Estimates, from a fitted model

Columns: ML-estimated bandgap [eV]; ML-estimated bulk modulus [gigapascals]
Tl2Zn3N4 | 1.0 105
Lu1 O8 Rb3 V2 | 3.6 48.2
Ca1 Li1 P1 | 2.3 51
Cr0.8W3.2O5 | 0.9 218
K1 N2 O11 Sc1 W2 | 3.4 49.1
Gd2Ti1.95Zr0.05O7 | 3.8 195
I12 La6 Ru1 Sr1 | 0.74 18.8
TlAgSe1.6O0.4 | 1.0 31.3
Co2.88Sr0.12O4 | 1.3 216
Cs2Cd0.97Mn0.03Cl4 | 4.5 16.5
K2 S4 W1 | 2.5 15.9
LiCs2N2.96As0.04H6 | 3.2 17.1
I1 O1 Sm1 (P4/nmm) | 4.3 37.5
Ni1 O9 P2 Te1 | 3.6 70
PdS1.85Se0.15 | 0.8 40.1
Ga4 Ge1 O4 | 3.2 91